Machine-learning estimates, not calculations

Within ML-estimated HSE06, one Co atom in an interstitial position and Mn at an interstitial site on neighbouring sites in rutile TiO2 (remark: shallow levels aren't counted) is found to have a +3/+2 thermodynamic level (from VBM) of 2.24 eV. Within ML-estimated HSE06, Ti on Hf's site next to W on Hf's site in polar orthorhombic HfO2 (remark: shallow levels aren't counted) is found to have a transition level above valence band (+2/+1) of 3.1 eV. Within surrogate HSE06, a complex of the Na-on-Zr substitution and a single Al atom replacing Hf at nearest-neighbour separation in Hf0.5Zr0.5O2 in hafnia's polar orthorhombic form, with Hf and Zr in alternate (001) planes (remark: shallow levels aren't counted) is found to have a transition level above valence band (-2/-4) of 2.05 eV. Within surrogate HSE06, a complex of La at an Al site and substitutional S on the O sublattice in α-Al2O3 (remark: shallow levels aren't counted) is found to have a +4/+2 level, VBM-referenced of 0.86 eV. Within surrogate HSE06, Al occupying one La site adjacent to Cl on the O sublattice in A-type La2O3 (remark: shallow levels aren't counted) is found to have a transition level above valence band (0/-1) of 5 eV. A single Al vacancy next to substitutional Sn on the Al site in wurtzite AlN (P63mc) was studied in ML-predicted HSE06 (remark: shallow levels aren't counted), where its energy of the 0/-1 transition above the valence band top equals 2.04 eV. A complex of one Ge atom in place of a host Zr atom and one Cr atom in an interstitial position at nearest-neighbour separation in monoclinic ZrO2 (P21/c) was studied in surrogate HSE06 (remark: shallow levels aren't counted), where its transition level above valence band (+4/+3) equals 0.18 eV. Within ML-HSE06, Li at a site normally held by Si next to Y substituting for Si in sinoite (Si2N2O) (remark: shallow levels aren't counted) is found to have an energy of the -2/-3 transition above the valence band top of 3.41 eV. Within ML-estimated HSE06, nitrogen in place of one carbon atom beside arsenic at a carbon site in 4H-SiC (P63mc) (remark: shallow levels aren't counted) is found to have a transition level above valence band (+2/0) of 2.73 eV. A nearest-neighbor pair of a Li_Zn substitution and a Ca_Ga substitution in crystalline InGaZnO4, with Ga and Zn ordered in rows was studied in estimated HSE06 (remark: shallow levels aren't counted), where its transition level above valence band (0/-1) equals 0.7 eV. Within ML-HSE06, an empty Be lattice site paired with an extra N atom between lattice sites at nearest-neighbour distance in wurtzite BeO (remark: shallow levels aren't counted) is found to have a transition level for +3/+2 relative to the VBM of 0.14 eV. Within estimated HSE06, the Ta_Ge substitutional defect and Te occupying one Ge site side by side in germanium (remark: shallow levels aren't counted) is found to have a position of the +3/+2 level above the VBM of 0.33 eV. Within ML-predicted HSE06, the Co interstitial as a nearest neighbour of one F atom in an interstitial position in wurtzite GaN (remark: shallow levels aren't counted) is found to have a thermodynamic charge transition level (+1/0) from the valence band of 1.88 eV. Within surrogate HSE06, Al on Ge's site next to interstitial Mn in tetragonal GeO2 (remark: shallow levels aren't counted) is found to have a 0/-1 level, VBM-referenced of 3.64 eV. A single Cl interstitial paired with one S atom in place of a host As atom at nearest-neighbour distance in zinc-blende GaAs was studied in ML-predicted HSE06 (remark: shallow levels aren't counted), where its +2/0 thermodynamic level (from VBM) equals 0.34 eV. Within estimated HSE06, Ca on Zn's site next to interstitial F in wurtzite ZnO (remark: shallow levels aren't counted) is found to have a transition level above valence band (+1/0) of 0.11 eV. K on Si's site next to a vacancy of Si in β-Si3N4 was studied in surrogate HSE06 (remark: shallow levels aren't counted), where its (-3/-4) level measured from the valence band maximum equals 3.57 eV. Within ML-estimated HSE06, the Sr_Ga substitutional defect paired with a single Be atom replacing Ga at nearest-neighbour distance in zinc-blende GaP (F-43m) (remark: shallow levels aren't counted) is found to have a location of ε(-1/-2) above the valence band edge of 0.8 eV. Within ML-HSE06, the nearest-neighbour configuration of S substituting for Mo and the O interstitial in molybdenite (MoS2) (P63/mmc) (remark: shallow levels aren't counted) is found to have a thermodynamic charge transition level (0/-1) from the valence band of 0.91 eV. C on O's site next to Cu on Al's site in rhombohedral LaAlO3 was studied in estimated HSE06 (remark: shallow levels aren't counted), where its transition level above valence band (+5/+4) equals 1.04 eV. Mo replacing a Sn atom paired with Na replacing a Sn atom in rutile SnO2 (P42/mnm) was studied in ML-predicted HSE06 (remark: shallow levels aren't counted), where its transition level above valence band (+1/0) equals 0.49 eV. A complex of potassium substituting for gallium and tin in place of one gallium atom in β-Ga2O3 was studied in ML-estimated HSE06 (remark: shallow levels aren't counted), where its 0/-1 thermodynamic level (from VBM) equals 1.23 eV. The nearest-neighbour pair of the Cr_i defect and substitutional Nb on the In site in bixbyite In2O3 (Ia-3) was studied in estimated HSE06 (remark: shallow levels aren't counted), where its energy of the +4/+3 transition above the valence band top equals 1.51 eV. The As_Si-Cr_i complex in zinc-blende SiGe (an ordered alloy) was studied in ML-predicted HSE06 (remark: shallow levels aren't counted), where its thermodynamic charge transition level (+1/0) from the valence band equals 0.96 eV.